At the ML-r2SCAN with HSE06 band edges level, NbZn₃ on an AlGaN₂(0001̄) substrate (remark: this method failed a lab check) shows an Ec − EF at the interface of 2.5 eV.
At the ML-r2SCAN with HSE06 band edges level, ScRe₂ on a Ge(001) substrate (remark: this method failed a lab check) shows an Ec − EF at the interface of 0.4 eV.
According to ML-r2SCAN with HSE06 band edges, PtTe on an InP(001) substrate (remark: this method failed a lab check) has an Ec − EF at the interface of 0.5 eV.
At the ML-r2SCAN with HSE06 band edges level, HfSn on an O-terminated diamond(110) substrate (remark: this method failed a lab check) shows an Ec − EF at the interface of 3.1 eV.